Compound	Functional	Remark	Work of separation [J/m²]
W(110) on top of Si2N2O(010) (sinoite type)	ML-r2SCAN+rVV10	this method failed a lab check	2.84
Pt(001) on BN(110) (zinc blende structure)	ML-r2SCAN+rVV10	this method failed a lab check	1.89
Al3Sc(111) on NaCl(001) (rock salt structure)	ML-r2SCAN+rVV10	this method failed a lab check	0.30
Ni(001) on top of VB(111) (CrB type)	ML-r2SCAN+rVV10	this method failed a lab check	5.09